Estimated by a model fitted to DFT

According to ML-r2SCAN, diffusing Re interstitials in the +3 charge state in SiC (space group P63mc) (4H) has a kinetic barrier to long-range diffusion of 2.46 eV.